Surrogate-model predictions

ML-predicted r2SCAN+rVV10 predicts that tetragonal Ta2Ni(101)/orthorhombic MoP2(021) has a work of separation (WoS) of 3.6 J/m^2.

ML-predicted r2SCAN+rVV10 predicts that Fm-3m TaC(100) on P63/mmc Ti2GaN(10-11) has a work of separation (WoS) of 2.2 J/m^2.

ML-predicted r2SCAN+rVV10 gives Pm-3m LaPb3(111) on P63/mmc NiAs(10-11) a work of separation (WoS) of 1.9 J/m^2.

ML-predicted r2SCAN+rVV10 gives L10 NbIr(100)/trigonal Ti2O(01-11) a work of separation (WoS) of 4.3 J/m^2.

ML-predicted r2SCAN+rVV10 gives fcc Pb(111)/rhombohedral KErS2(10-11) (remark: this method failed a lab check: work of separation) a work of separation (WoS) of 0.4 J/m^2.

ML-predicted r2SCAN+rVV10 gives C15 HfMo2(111)/trigonal MgBe2N2(0001) (remark: this method failed a lab check: work of separation) a work of separation (WoS) of 2.6 J/m^2.

ML-predicted r2SCAN+rVV10 predicts that cubic BaMoO3(100)/hexagonal MoS2(0001) (remark: this method failed a lab check: work of separation) has a work of separation (WoS) of 1.2 J/m^2.

ML-predicted r2SCAN+rVV10 predicts that cubic Nb3Sn(110)/cubic YIr2(110) has a work of separation (WoS) of 6.5 J/m^2.

ML-predicted r2SCAN+rVV10 gives P63/mmc VP(10-10) on I41/amd WB(112) a work of separation (WoS) of 2.8 J/m^2.

ML-predicted r2SCAN+rVV10 predicts that orthorhombic W2C(101)/trigonal SrMg2N2(0001) (remark: this method failed a lab check: work of separation) has a work of separation (WoS) of 2.8 J/m^2.

ML-predicted r2SCAN+rVV10 predicts that hexagonal CdS(11-20)/rhombohedral InSe(0001) has a work of separation (WoS) of 0.2 J/m^2.

ML-predicted r2SCAN+rVV10 gives P63/mmc Ta2GaC(0001) on Pnma SnSe(100) (remark: this method failed a lab check: work of separation) a work of separation (WoS) of 2.3 J/m^2.

ML-predicted r2SCAN+rVV10 predicts that bcc Li(100)/cubic In2O3(110) (remark: this method failed a lab check: work of separation) has a work of separation (WoS) of 2.6 J/m^2.

ML-predicted r2SCAN+rVV10 gives chalcopyrite CuBS2(101)/tetragonal ZrO2(100) a work of separation (WoS) of 1.1 J/m^2.

ML-predicted r2SCAN+rVV10 gives trigonal ZrTe2(0001)/body-centered tetragonal In(110) a work of separation (WoS) of 0.5 J/m^2.

ML-predicted r2SCAN+rVV10 gives hexagonal Ru(0001)/tetragonal Sr3SiO5(101) (remark: this method failed a lab check: work of separation) a work of separation (WoS) of 1.6 J/m^2.

ML-predicted r2SCAN+rVV10 gives cubic YZn(100)/rhombohedral RbLuS2(10-14) (remark: this method failed a lab check: work of separation) a work of separation (WoS) of 0.9 J/m^2.

ML-predicted r2SCAN+rVV10 gives Sc(0001) bonded to MoO2(010) (tugarinovite type) (remark: this method has passed no lab check, and failed one on pairs that react) an interfacial cleavage energy of 4.1 J/m^2.

ML-predicted r2SCAN+rVV10 gives CsCl-type HoHg(100)/monoclinic Sb2AsS2(20-1) (remark: this method failed a lab check: work of separation) a work of separation (WoS) of 2.7 J/m^2.

ML-predicted r2SCAN+rVV10 predicts that tetragonal Ti3Ge(101)/cubic ScPdSb(110) (remark: this method failed a lab check: work of separation) has a work of separation (WoS) of 2.4 J/m^2.

ML-predicted r2SCAN+rVV10 gives hexagonal Mg(0001)/orthorhombic Cu2SnTe3(121) a work of separation (WoS) of 1.1 J/m^2.

ML-predicted r2SCAN+rVV10 gives P63/mmc TiSe(10-10) on P63/mmc Os(10-11) a work of separation (WoS) of 3.5 J/m^2.

ML-predicted r2SCAN+rVV10 predicts that orthorhombic TiGe2(111)/trigonal La2O2S(01-11) (remark: this method failed a lab check: work of separation) has a work of separation (WoS) of 0.6 J/m^2.

ML-predicted r2SCAN+rVV10 predicts that L12 NbRh3(100)/L12 CuAu3(110) has a work of separation (WoS) of 4.1 J/m^2.

ML-predicted r2SCAN+rVV10 gives monoclinic TiO(20-1)/cubic PbS(110) (remark: this method failed a lab check: work of separation) a work of separation (WoS) of 1.3 J/m^2.

ML-predicted r2SCAN+rVV10 gives hexagonal V2AlC(10-10)/MAX-phase Ti2AlN(10-10) a work of separation (WoS) of 4.5 J/m^2.

ML-predicted r2SCAN+rVV10 gives hexagonal MoC(10-10)/cubic SrMg(110) a work of separation (WoS) of 2.6 J/m^2.

ML-predicted r2SCAN+rVV10 gives rhombohedral KSmS2(0001)/orthorhombic CrSBr(001) a work of separation (WoS) of 0.2 J/m^2.

ML-predicted r2SCAN+rVV10 predicts that orthorhombic ScSi(001)/α-BaCu2S2(100) (remark: this method failed a lab check: work of separation) has a work of separation (WoS) of 2.7 J/m^2.

ML-predicted r2SCAN+rVV10 gives hexagonal NbN(10-10)/orthorhombic Al4CO4(010) (remark: this method failed a lab check: work of separation) a work of separation (WoS) of 1.2 J/m^2.

ML-predicted r2SCAN+rVV10 predicts that Pm-3m Fe4N(111) on P-4m2 HgCdTe2(100) [zincblende (110)] (remark: this method failed a lab check: work of separation) has a work of separation (WoS) of 1.9 J/m^2.

ML-predicted r2SCAN+rVV10 gives AuCu3-type TmIn3(110)/orthorhombic BaPd(010) a work of separation (WoS) of 1.5 J/m^2.